Estimates, from a fitted model

Each compound, then its ML-estimated high-frequency dielectric constant
aluminum indium nitride Al0.4In0.6N: 5.3
KNa3DyICl6: 2.71
cobalt silver fluoride CoAgF4: 2.98
magnesium tantalum lead oxide MgTa2Pb3O9: 5.6
iron copper chromium sulfide Fe0.6Cu0.4Cr2S4: 11.7
P2GeSe6: 7.4
BaCo2B2O7: 3.76
Mg2OF2: 2.22
LaFe0.9Mn0.1AsO0.85: 11.6
cesium mercury sulfide Cs2Hg2S3: 4.50
magnesium cobalt bismuth antimonide Mg2CoBiSb: 19.2
K3SeH: 3.34
MnBi0.1Sb1.9S4: 10.0
BaTl(BS2)3: 4.81
ScGaAs2: 11.2
Sb0.41Al0.006In0.024Ga0.56N: 6.3
Cs0.75Rb0.25HSeO4 (space group P1, #1): 2.44
ZrPCl: 7.2
InTeO3: 4.39
OCl3: 3.53
Y4Co2O9: 4.17
lead tin selenide Pb0.4Sn0.6Se: 27.3
SrGe8P2Pb4O26: 3.51
Cs3AgNCl: 3.67